Cd(101̄0)/monolayer ZrSe₂ / ML-r²SCAN+rVV10 / work of adhesion W_adh for rigid separation 0.50 J m-2
Pb(111)/monolayer GaS / ML-r²SCAN+rVV10 / work of adhesion W_adh for rigid separation 0.30 J m-2
RuAl(110)/monolayer HfS₂ / ML-r²SCAN+rVV10 / work of adhesion W_adh for rigid separation 1.61 J m-2
TaS₂/monolayer Bi₂Se₃ / ML-r²SCAN+rVV10 / work of adhesion W_adh for rigid separation 0.27 J m-2
monolayer antimonene on Ni(111) / ML-r²SCAN+rVV10 / work of adhesion W_adh for rigid separation 1.63 J m-2
monolayer BiOI on Cd(10-10) / ML-r²SCAN+rVV10 / work of adhesion W_adh for rigid separation 0.30 J m-2
monolayer SnSe2 on Pd(100) / ML-r²SCAN+rVV10 / work of adhesion W_adh for rigid separation 2.59 J m-2
VS₂/monolayer GeS / ML-r²SCAN+rVV10 / work of adhesion W_adh for rigid separation 0.35 J m-2
Bi(011̄2)/monolayer HfSe₂ / ML-r²SCAN+rVV10 / work of adhesion W_adh for rigid separation 0.34 J m-2
monolayer PtTe2 on Ru(10-10) / ML-r²SCAN+rVV10 / work of adhesion W_adh for rigid separation 2.34 J m-2
Mo(110)/monolayer Bi₂Se₃ / ML-r²SCAN+rVV10 / work of adhesion W_adh for rigid separation 4.78 J m-2
graphite/monolayer GeS / ML-r²SCAN+rVV10 / work of adhesion W_adh for rigid separation 0.33 J m-2
Mo(111)/monolayer PbI₂ / ML-r²SCAN+rVV10 / work of adhesion W_adh for rigid separation 0.74 J m-2
VN(100)/monolayer ZrSe₂ / ML-r²SCAN+rVV10 / work of adhesion W_adh for rigid separation 0.73 J m-2
ZrC(100)/monolayer Bi₂Se₃ / ML-r²SCAN+rVV10 / work of adhesion W_adh for rigid separation 0.57 J m-2
In(101)/monolayer WSi₂N₄ / ML-r²SCAN+rVV10 / work of adhesion W_adh for rigid separation 0.32 J m-2